HgZn3Si21P3 (P-3m1), P vacancy, in the growth that favours it most by ML-r²SCAN+rVV10 with HSE06 band edges (remark: further charges may be stable) → energy of defect formation with the Fermi level at the gap centre 2.31 eV
VNi3 on Ge (111) by ML-r²SCAN → interfacial energy γ 0.59 J m-2